1. Ra$_3$Sc$_5$OsO$_{13}$ [R3, No. 146]: ML-DFT (r2SCAN) energy-harvesting figure of merit FOM_max 1.29 GPa
2. MgPuO$_2$(TeO$_3$)$_2$ [C2/m, No. 12]: ML-r2SCAN+rVV10 separation of the two highest valence bands in the VBM spin channel 0.155 eV
3. Sr(SWN)$_2$ [C2/c, No. 15], O substitutional on N (ON): ML-hybrid DFT (HSE06) (remark: further charges may be stable) (0/+1) charge transition level below the CBM 0.38 eV
4. KAgScBr6 [C2]: ML-r2SCAN+rVV10 hydrostatic pressure coefficient of the energy gap -49 meV/GPa
5. Mn2PtO4 [P4322]: ML-r2SCAN+U and HSE06 optical birefringence 0.029
6. trigonal SrZn$_2$As$_2$(0001) on a tetragonal BaWO$_4$(001) substrate: ML-r2SCAN+rVV10 interface dipole barrier 1.09 eV
7. CrCuIrO6 [P42nm]: ML-DFT (r2SCAN) Weiss temperature θ$_W$ -106 K
8. ScV2TePd3Rh5 [P4/mmm]: ML-DFT (r2SCAN) energy of the lowest plasmon mode 11.4 eV
9. SrSc$_2$SiO$_6$ [P2$_1$/c, No. 14]: ML-hybrid DFT (HSE06) estimated min. direct gap 5.84 eV
10. GeV$_{15}$O$_{24}$ [P1, No. 1]: ML-r2SCAN+U bulk modulus under hydrostatic loading 214 GPa
11. CaMgMn$_2$F$_{10}$ [P312, No. 149]: ML-r2SCAN+U mean atomic volume 13.2 Å³/atom
12. YHf3ZrNiSe8 [C2/m]: ML-DFT (r2SCAN) wavelength of the dip in reflectivity 561 nm